Approximate values from a learned model for materials that may not exist.

Formula; Symmetry; Case; Theory; Remark; Result
monoclinic Zn3Be9Sr2N8O2; P21/c; -; ML-r²SCAN, with HSE06's ε∞; -; static dielectric constant ε_0 14
orthorhombic ZnScCsTe3; Cmcm; -; ML-r²SCAN and r²SCAN+rVV10; -; static dielectric constant ε_0 14
monoclinic ZrBeN2; Cm; -; ML-HSEsol; -; estimated E_g 2.6 eV
triclinic Mo3V5O20; P1; V/Mo site exchange, charge: 0; ML-r²SCAN+U; -; total energy change on exchanging the positions of two nearby atoms -0.2 eV
amorphous Si-Ti-O-N (cation ratio Si:Ti = 89:11, N/(N+O) = 0.62); -; -; ML-DFT-r2SCAN; a learned potential made the glass; static relative permittivity 8
cubic Zn23Tm6; Fm-3m; (110)-oriented surface; ML-DFT-r2SCAN; -; specific surface energy 1.4 J m-2
Bi2WO7; Cc; (010) surface, from the bulk band edges; ML-DFT-r2SCAN; -; E_vac − E_VBM 6.8 eV
amorphous PbSiHfOx (Pb:Si:Hf = 67:23:10); -; -; ML-r²SCAN with HSE06's shift; "a learned potential made the glass; this method failed a lab check"; estimated Tauc bandgap E_g 3.2 eV
trigonal Al2YSi2; P-3m1; (0001)-oriented surface; ML-RPBE; -; RPBE ΔE_ads(*C) 3.0 eV
PbFCl-type NdSeF; -; -; ML-DFT-r2SCAN; 4f levels left out; estimated E_g 1.4 eV
monoclinic AlLiK2F6; P21/c; (001)-oriented surface, from the bulk band edges; ML-DFT-HSE06; -; E_vac − E_VBM 8.3 eV
amorphous HfScOx (Hf:Sc = 66:34); -; -; ML-r²SCAN with HSE06's shift; "a learned potential made the glass; this method failed a lab check"; estimated Tauc bandgap E_g 5.4 eV
orthorhombic K2As2S6; Immm; -; ML-r²SCAN+rVV10; -; CBM effective mass 0.7 m0
amorphous P74Ta26 oxynitride with 80% N; -; -; ML-DFT-r2SCAN; a learned potential made the glass; static relative permittivity 11
AlP0.75As0.25–Ga0.5625Al0.4375As heterointerface grown on ZnSe(001); -; -; ML-HSE06 + SOC; this method failed a lab check; conduction band offset E_c(second layer) − E_c(first layer) 0.6 eV
Gd3Cu3Sb4; I-43d; (110) surface; ML-RPBE; -; RPBE ΔE_ads(*C) 3.2 eV
amorphous Si82Ta13Mg5 oxynitride with 17% N; -; -; ML-DFT-r2SCAN; a learned potential made the glass; energy of formation -2.5 eV/atom
rhombohedral Ac3LiBr8; R-3m; Li hopping between interstitial positions, path: the easiest; ML-r²SCAN+rVV10 on a learned potential's paths; -; diffusion barrier 0.5 eV
film of NbSi2(10-10) on PdGa(110); -; -; ML-r²SCAN+rVV10; this method failed a lab check; W_sep 3.1 J m-2
Pt3Te4(0001) contact to HfSiO4(101); -; -; ML-r²SCAN+rVV10 with HSE06 band edges; this method failed a lab check; n-type barrier height 5.0 eV
Sc2InS4; C2; -; ML-DFT-r2SCAN; -; estimated E_g 1.1 eV
rhombohedral AlCuO2; R-3m; Rh dopant on a Cu site; ML-r²SCAN with HSE06 band edges; further charges may be stable; (-/0) level relative to the valence band maximum 2.6 eV
amorphous Si-Mg-O-N (cation ratio Si:Mg = 75:25, N/(N+O) = 0.32); -; -; ML-DFT-r2SCAN; a learned potential made the glass; energy of formation -2.2 eV/atom
bilayer ZnAlGaS4; -; -; ML-r²SCAN+rVV10; this method failed a lab check; work of separation W_sep 0.34 J m-2
orthorhombic Y5Sb4Te; Immm; (010)-oriented surface; ML-r²SCAN+rVV10; -; electron work function 3.6 eV
tetragonal FeY4P; P4/mcc; (001)-oriented surface; ML-DFT-r2SCAN; -; electron work function 3.5 eV
ZrSe2(0001)/MgTa2O6(100) interface; -; -; ML-r²SCAN+rVV10 with HSE06 band edges; -; valence band offset E_v(film) − E_v(substrate) 3.0 eV
tetragonal Rh15Pd2NiTi12; P4/mmm; -; ML-DFT-r2SCAN; -; free-carrier plasma frequency 2.8 eV
hexagonal Ta2Ba4O9; P63/m; W dopant on a Ta site; ML-r²SCAN with HSE06 band edges; further charges may be stable; (0/+) level relative to the valence band maximum 4.1 eV
hexagonal Al3C2N; P63/mmc; -; ML-DFT-r2SCAN; without LO-TO splitting; highest-frequency Γ mode without LO–TO splitting 964 cm-1
Ti2Pt3Si; R-3m; (01-12) surface; ML-DFT-r2SCAN; -; electron work function 4.5 eV
monoclinic Na2Ba4O10; C2/m; (100)-oriented surface; ML-r²SCAN+rVV10; -; specific surface energy 0.5 J m-2